Surrogate-model predictions

Crystal & Theory & Remark & Result \\
\hline
Fddd TiSi2(010) on Pnnm CaBr2(110) & ML-estimated r²SCAN+rVV10 & this method failed a lab check: work of separation & work of separation (WoS) 0.5 J m⁻² \\
Fm-3m LaMg3(100) on R-3c NaNO3(10-11) & ML-estimated r²SCAN+rVV10 & this method failed a lab check: work of separation & work of separation (WoS) 0.9 J m⁻² \\
P213 RhSi(110) on P213 ZrOS(110) & ML-estimated r²SCAN+rVV10 & this method failed a lab check: work of separation & work of separation (WoS) 1.3 J m⁻² \\
orthorhombic CuSe$_{2}$(010)/tetragonal MoO$_{2}$(001) junction & ML-estimated r²SCAN+rVV10 & - & work of separation (WoS) 1 J m⁻² \\
P4/mmm TiAlN2(001) [rock salt (100)] on R-3m GaGeTe(0001) & ML-estimated r²SCAN+rVV10 & this method failed a lab check: work of separation & work of separation (WoS) 0.8 J m⁻² \\
tetragonal TiGa$_{3}$(112)/cubic CeO$_{2}$(110) junction & ML-estimated r²SCAN+rVV10 & this method failed a lab check: work of separation & work of separation (WoS) 1.6 J m⁻² \\
hexagonal Zr$_{3}$Al$_{3}$C$_{5}$(0001)/cubic AlSb(111)B junction & ML-estimated r²SCAN+rVV10 & this method failed a lab check: work of separation & work of separation (WoS) 1.7 J m⁻² \\
cubic CoSi$_{2}$(111)/monoclinic In$_{2}$Ge$_{2}$O$_{7}$(010) junction & ML-estimated r²SCAN+rVV10 & this method failed a lab check: work of separation & work of separation (WoS) 1.9 J m⁻² \\
cementite-type Cr$_{3}$C(001)/rhombohedral GeTe(11$\bar{2}$0) junction & ML-estimated r²SCAN+rVV10 & this method failed a lab check: work of separation & work of separation (WoS) 2.8 J m⁻² \\
NaCl-type PaN(100)/ζ-Fe2N-type W$_{2}$C(111) junction & ML-estimated r²SCAN+rVV10 & - & work of separation (WoS) 3.5 J m⁻² \\
Pm-3m HfIr3(111) on P63/mmc MoSe2(0001) & ML-estimated r²SCAN+rVV10 & this method failed a lab check: work of separation & work of separation (WoS) 1.8 J m⁻² \\
F-43m NiMnSb(111) on I4/mcm Nb5Si3(100) & ML-estimated r²SCAN+rVV10 & - & work of separation (WoS) 3.5 J m⁻² \\
hexagonal Hf$_{2}$S(0001)/cubic CuI(100) junction & ML-estimated r²SCAN+rVV10 & this method failed a lab check: work of separation & work of separation (WoS) 2.1 J m⁻² \\
Pm-3m TiIr3(110) on R-3c NdAlO3(10-14) & ML-estimated r²SCAN+rVV10 & this method failed a lab check: work of separation & work of separation (WoS) 2.2 J m⁻² \\
P2/c GdTaO4(001) on Fd-3m Ge(110) & ML-estimated r²SCAN+rVV10 & - & work of separation (WoS) 0.9 J m⁻² \\
rhombohedral KHoS$_{2}$(10$\bar{1}$4)/rhombohedral Bi$_{2}$Te$_{3}$(0001) junction & ML-estimated r²SCAN+rVV10 & - & work of separation (WoS) 0.3 J m⁻² \\
V(110)/ε-TaN-type TaN(10$\bar{1}$1) interface & ML-estimated r²SCAN+rVV10 & this method has passed no lab check, and failed one on pairs that react & interfacial cleavage energy 4.6 J m⁻² \\
cubic TaIr$_{3}$(110)/cubic PbS(100) junction & ML-estimated r²SCAN+rVV10 & this method failed a lab check: work of separation & work of separation (WoS) 2.4 J m⁻² \\
half-Heusler YNiSb(110)/tetragonal CuGaSe$_{2}$(110) junction & ML-estimated r²SCAN+rVV10 & - & work of separation (WoS) 1.4 J m⁻² \\
cubic SrPd$_{2}$(100)/cubic Ni$_{3}$Ge(100) junction & ML-estimated r²SCAN+rVV10 & - & work of separation (WoS) 3.1 J m⁻² \\
F-43m ZnSe(110) on P63/mmc MoS2(0001) & ML-estimated r²SCAN+rVV10 & - & work of separation (WoS) 0.3 J m⁻² \\
R-3m Bi(0001) on Pnma BeAl2O4(100) & ML-estimated r²SCAN+rVV10 & this method failed a lab check: work of separation & work of separation (WoS) 0.6 J m⁻² \\
Pn-3m Cu2O(111) on R-3m Ba3V2O8(0001) & ML-estimated r²SCAN+rVV10 & - & work of separation (WoS) 0.7 J m⁻² \\
Fm-3m Ac(110) on Im-3m Ta(110) & ML-estimated r²SCAN+rVV10 & - & work of separation (WoS) 2.3 J m⁻² \\